Estimated by a model fitted to DFT

We ran ML-estimated r2SCAN+rVV10 on the Ni(111)/CaCO₃(10−14) (calcite type) interface (remark: this method failed a lab check: a work of adhesion's change between two substrates) and found that its separation work is 0.87 J/m^2.